According to ML-r2SCAN+rVV10 with HSE06 band edges, F-43m CdS(100) on Pmmm KAuO2(010) has a VBM of the film relative to the substrate of 0.55 eV.

According to ML-r2SCAN+rVV10 with HSE06 band edges, a CuInTe2(001)/RbHoSe2(0001) stack (remark: 4f levels left out) has a VBM of the film relative to the substrate of -0.51 eV.